Compound, Symmetry, Theory, Predicted band gap Eg [eV]
YGe2NbO8, "I-4m2, no. 119", ML-DD-r2SCANH with spin-orbit coupling, 5.62